These calculated values have been blurred a little, so none is exact

[approximate hybrid DFT (HSE06)] monoclinic zirconia, (V_O–Ti_Zr) defect complex: double donor level (2+/1+) below E_c = 1.88 eV
[approximate hybrid DFT (HSE06)] hexagonal boron nitride, (V_N–C_N) defect complex (remark: C_N–v_N(-1) has rearranged away from the named sites; at or just beyond a band edge in HSE06): double acceptor level (1−/2−) below E_c = -0.04 eV